- monoclinic Er2SiH3 in P2: ML-r2SCAN bare conduction-electron plasma energy Ep 2.80 eV